Machine-learning estimates, not calculations

At the estimated r2SCAN+rVV10 level, Fm-3m Th(111) on Fd-3m YIr2(110) shows a work of separation per unit area of 4.18 J m-2.

At the estimated r2SCAN+rVV10 level, TaB(010) (Cmcm) on top of CaCrO<sub>4</sub>(110) (I4<sub>1</sub>/amd) (remark: this method failed a lab check: work of separation) shows a work of separation per unit area of 2.98 J m-2.

According to estimated r2SCAN+rVV10, Li(110) (Im-3m) on top of Pd<sub>3</sub>Te<sub>2</sub>(110) (Cmcm) has a work of separation per unit area of 2.16 J m-2.

At the estimated r2SCAN+rVV10 level, Nb<sub>4</sub>AlC<sub>3</sub>(0001) (P6<sub>3</sub>/mmc) on top of TaNi<sub>2</sub>(001) (I4/mmm) shows a work of separation per unit area of 4.82 J m-2.

At the estimated r2SCAN+rVV10 level, I4/mmm TaNi2(110) on R-3m La2GeI2(0001) (remark: this method failed a lab check: work of separation) shows a work of separation per unit area of 0.69 J m-2.

According to estimated r2SCAN+rVV10, NaHF<sub>2</sub>(01-12) (R-3m) on top of CuAlTe<sub>2</sub>(110) (I-42d) has a work of separation per unit area of 0.4 J m-2.

At the estimated r2SCAN+rVV10 level, TiAlN<sub>2</sub>(001) (P4/mmm) [rock salt (100)] on top of AuZn(100) (Pm-3m) shows a work of separation per unit area of 1.95 J m-2.

According to estimated r2SCAN+rVV10, Zr<sub>2</sub>Se(100) (Pnnm) on top of Ta(110) (Im-3m) has a work of separation per unit area of 3.04 J m-2.

According to estimated r2SCAN+rVV10, VP(10-10) (P6<sub>3</sub>/mmc) on top of TaO<sub>2</sub>(110) (P4<sub>2</sub>/mnm) has a work of separation per unit area of 1.37 J m-2.

According to estimated r2SCAN+rVV10, MgCu<sub>2</sub>(100) (Fd-3m) on top of ScNbO<sub>4</sub>(010) (P2/c) (remark: this method failed a lab check: work of separation) has a work of separation per unit area of 1.43 J m-2.

According to estimated r2SCAN+rVV10, Zr(0001) on diamond-structured C(110) (remark: this method failed its lab check) has an interface separation energy of 5.66 J m-2.

At the estimated r2SCAN+rVV10 level, Ca(111) on N-ended MoN(11−20) (remark: this method has passed no lab check, and failed one on pairs that react) shows an interface separation energy of 2.64 J m-2.